Estimates only: a machine-learned model predicted what each named method would give, and no value below is a calculation or measurement. Some random noise has been added.

Estimated r2SCAN predicts the interfacial segregation energy for interstitial B at the amorphous Zr0.6Tm0.4O1.54N0.17/Si(001) interface (remark: an idealized interface; a learned potential made the glass) to be about -8.42 eV.
Method: estimated r2SCAN; property: segregation energy per dopant atom; structure: interstitial H at the interface of Cr3Ge (A15) on Ge(111) (remark: an idealized interface); value: -1.7 eV.
In this work, the segregation energy (final minus initial energy as the dopant leaves the semiconductor interior for the best interface site) for C substituting for Ge at the buried interface of W-covered Ge(110) (remark: an idealized interface) at the estimated r2SCAN level is -0.70 eV.
The entry for a layer of Ca(111) on a substrate of Ti-ended Ti2AlC(0001) (211 MAX structure) with S at an areal density of 4.1 nm^-2 sandwiched between them (remark: this method has passed no lab check, and failed one on pairs that react) records the estimated r2SCAN+rVV10 work of separation (relaxed separated slabs minus the joined interface, per unit area, with the impurity on its preferred side) as about 2.2 J/m².
Note on Si substituting for Ge sitting between the Zr2Si film and the Ge(111) surface (remark: an idealized interface): best-site segregation energy (interface minus semiconductor interior) with estimated r2SCAN is 0.0 eV.
Our estimated r2SCAN+rVV10 estimate of the film-substrate work of separation (including relaxation, with the impurity remaining on the surface where it is more stable) for W(110) on α-cristobalite-type SiO2(111) with P at an areal density of 2.9 nm^-2 between them (remark: this method failed a lab check: a work of adhesion's change between two substrates) is 0.6 J/m².
